Estimated by a model fitted to DFT

| crystal | space group | system | theory | remark | result |
|---|---|---|---|---|---|
| Si2N2O | Cmc21 | P on Si's site next to interstitial Ni | ML-predicted HSE06 | shallow levels aren't counted | -1/-3 level relative to the VBM 5.86 eV |
| α-Al2O3 | - | Ga_Al-Ta_Al complex | ML-HSE06 | shallow levels aren't counted | transition level above valence band (0/-1) 6.76 eV |
| bixbyite In2O3 | Ia-3 | C on O's site next to interstitial Cl | estimated HSE06 | shallow levels aren't counted | transition level above valence band (+5/+3) 1.76 eV |
| wurtzite GaN | - | single Li interstitial and the Cu_i defect on neighbouring sites | ML-HSE06 | shallow levels aren't counted | ε(+3/+2) above the valence band maximum 0.06 eV |